Estimated by a model fitted to DFT

cubic diamond (carbon), arsenic–chlorine complex (As_{C}–Cl_{C}) by estimated HSE06 hybrid DFT → binding energy (> 0 is attractive) for As_{C}[+] + Cl_{C}[0] -> (As_{C}–Cl_{C})[+] 1.01 eV
α-quartz silicon dioxide [P3₂21], lutetium–sodium complex (Lu_{Si}–Naᵢ) by surrogate HSE06 hybrid DFT → binding energy (> 0 is attractive) for neutral pair from neutral constituents 6.89 eV
monoclinic hafnium dioxide [P2₁/c], vacancy–hafnium complex (V_{O}–Hfᵢ) by ML-HSE06 hybrid DFT → binding energy (> 0 is attractive) for V_{O}[2+] + Hfᵢ[4+] -> (V_{O}–Hfᵢ)[6+] -1.52 eV
monoclinic zirconium oxide [P2₁/c], arsenic–beryllium complex (As_{Zr}–Be_{Zr}) by surrogate HSE06 hybrid DFT → binding energy (> 0 is attractive) for As_{Zr}[3-] + Be_{Zr}[2-] -> (As_{Zr}–Be_{Zr})[5-] -0.4 eV
cubic Sc2O3 [Ia-3], C on Sc's site next to Nb on Sc's site by ML-predicted HSE06 hybrid DFT → binding energy (> 0 is attractive) for C_{Sc}[-] + Nb_{Sc}[0] -> (C_{Sc}–Nb_{Sc})[-] 1.39 eV
wurtzite zinc(II) oxide [P6₃mc], tantalum–vacancy complex (Ta_{Zn}–V_{O}) by estimated HSE06 hybrid DFT → binding energy (> 0 is attractive) for Ta_{Zn}[3+] + V_{O}[2+] -> (Ta_{Zn}–V_{O})[5+] -2.39 eV
diamond cubic elemental silicon, cobalt–nickel complex (Coᵢ–Niᵢ) by ML-estimated HSE06 hybrid DFT → binding energy (> 0 is attractive) for neutral pair from neutral constituents 0.18 eV
4H-carborundum, aluminum–copper complex (Al_{Si}–Cuᵢ) by surrogate HSE06 hybrid DFT → binding energy (> 0 is attractive) for neutral pair from neutral constituents 3.41 eV
bixbyite indium sesquioxide, carbon–chlorine complex (C_{O}–Cl_{O}) by ML-predicted HSE06 hybrid DFT → binding energy (> 0 is attractive) for C_{O}[4+] + Cl_{O}[+] -> (C_{O}–Cl_{O})[5+] -1.08 eV
2H-MoS2 [P63/mmc], Ba on Mo's site next to C on Mo's site by ML-HSE06 hybrid DFT → binding energy (> 0 is attractive) for Ba_{Mo}[0] + C_{Mo}[0] -> (Ba_{Mo}–C_{Mo})[0] 1.97 eV
beta-Si3N4 [P63/m], Al on Si's site next to Zn on Si's site by ML-predicted HSE06 hybrid DFT → binding energy (> 0 is attractive) for Al_{Si}[-] + Zn_{Si}[-] -> (Al_{Si}–Zn_{Si})[2-] -0.32 eV
HfZrO4 [Pc], Sc on Hf's site next to interstitial Cr, an ordered alloy by estimated HSE06 hybrid DFT → binding energy (> 0 is attractive) for Sc_{Hf}[-] + Crᵢ[+] -> (Sc_{Hf}–Crᵢ)[0] 0.46 eV
sinoite (disilicon dinitride oxide), boron–tungsten complex (B_{Si}–W_{Si}) by surrogate HSE06 hybrid DFT → binding energy (> 0 is attractive) for B_{Si}[-] + W_{Si}[-] -> (B_{Si}–W_{Si})[2-] -0.28 eV
zinc-blende SiGe, aluminum–cobalt complex (Al_{Si}–Coᵢ), ordered alloy phase by ML-estimated HSE06 hybrid DFT → binding energy (> 0 is attractive) for Al_{Si}[-] + Coᵢ[+] -> (Al_{Si}–Coᵢ)[0] 0.45 eV
2H-aluminium nitride, chlorine–tantalum complex (Cl_{N}–Ta_{Al}) by surrogate HSE06 hybrid DFT → binding energy (> 0 is attractive) for Cl_{N}[+] + Ta_{Al}[0] -> (Cl_{N}–Ta_{Al})[+] 1.38 eV
zircon-type hafnium orthosilicate, boron–carbon complex (B_{Hf}–Cᵢ) by surrogate HSE06 hybrid DFT → binding energy (> 0 is attractive) for Fermi level in the middle of the gap 3.56 eV
β-gallia [C2/m], yttrium–carbon complex (Y_{Ga}–Cᵢ) by estimated HSE06 hybrid DFT → binding energy (> 0 is attractive) for Y_{Ga}[0] + Cᵢ[0] -> (Y_{Ga}–Cᵢ)[0] 0.29 eV
cubic yttrium(III) oxide [Ia3̄], phosphorus–nitrogen complex (P_{Y}–Nᵢ) by surrogate HSE06 hybrid DFT → binding energy (> 0 is attractive) for P_{Y}[2+] + Nᵢ[+] -> (P_{Y}–Nᵢ)[3+] 0.83 eV
cubic indium(III) phosphide [F4̄3m], sulfur–carbon complex (S_{P}–Cᵢ) by ML-HSE06 hybrid DFT → binding energy (> 0 is attractive) for S_{P}[+] + Cᵢ[0] -> (S_{P}–Cᵢ)[+] 0.27 eV
zinc-blende GaAs [F-43m], C on As's site next to Ta on Ga's site by ML-estimated HSE06 hybrid DFT → binding energy (> 0 is attractive) for Fermi level in the middle of the gap 0.62 eV
CuAu-type InGaAs₂, silicon–lithium complex (Si_{In}–Liᵢ), ordered alloy phase by estimated HSE06 hybrid DFT → binding energy (> 0 is attractive) for Si_{In}[+] + Liᵢ[+] -> (Si_{In}–Liᵢ)[2+] -0.4 eV
indium gallium zinc oxide (InGaZnO₄) [P2/m], gallium–yttrium complex (Ga_{Zn}–Y_{In}), ordered alloy phase by ML-predicted HSE06 hybrid DFT → binding energy (> 0 is attractive) for Ga_{Zn}[+] + Y_{In}[0] -> (Ga_{Zn}–Y_{In})[+] 0.04 eV
θ-aluminium oxide [C2/m], hafnium–selenium complex (Hf_{Al}–Se_{O}) by estimated HSE06 hybrid DFT → binding energy (> 0 is attractive) for Hf_{Al}[+] + Se_{O}[+] -> (Hf_{Al}–Se_{O})[2+] -0.52 eV
rutile (titania), carbon–zinc complex (C_{Ti}–Zn_{Ti}) by estimated HSE06 hybrid DFT → binding energy (> 0 is attractive) for neutral pair from neutral constituents 0.74 eV